Estimates, from a fitted model

For each compound: ML-estimated heat of formation [eV/atom]; ML-estimated Debye temperature [K]; ML-estimated volume per atom [Å³]; ML-estimated highest zone-center phonon frequency [cm-1]; ML-estimated shear modulus [GPa]
LiSiFeH$_2$O$_5$, -2.1 576 9.50 2232 44.1
O$_2$Al$_5$, -1.4 590 13.58 542 59
Co$_2$Os, 0.09 461 11.97 253 147
Rb$_2$GeBr$_4$, -1.4 135 36.6 192 6.6
SrSn2, -0.53 210 32.0 162 21.3
GeB$_2$O$_5$, -2.4 621 10.75 1301 61
Cs2RhWI9, -0.71 95.7 41.4 245 5.6
CeN2, -1.3 445 12.97 867 84
SeSb, -0.23 191 27.4 199 18.5
Gd$_2$SiO$_5$, -3.7 408 13.29 986 58
Ba$_3$SiTe, -1.0 166 40.2 228 13.8
hexagonal YbCo (#194), -0.17 197 19.18 199 27.2
PrGa2Sb2Pt2, -0.8 240 21.1 223 42.3
CsSeO$_2$F, -1.7 174 20.5 819 9.4
Mn$_2$Mo, -0.05 441 13.00 325 100
LaAl0.2Ni4.8, -0.28 371 14.42 307 60
LiSrN, -0.60 372 17.35 611 30.9
S$_8$Sb$_6$Y, -0.59 237 24.9 305 21.2
LiCeH$_2$Se$_2$O$_9$, -1.7 335 12.71 1616 22.9
LaSb$_2$I$_5$Cl$_{16}$, -0.9 122 33.1 398 4.76
AsCa₂PrSb₂Sr, -1.3 246 30.4 218 29.2
RbBiO$_3$, -1.3 245 17.67 600 24.0
Eu$_2$Au$_5$F$_{21}$, -1.9 171 15.33 630 12.2
Hf$_2$Mn, -0.15 236 18.67 238 40.7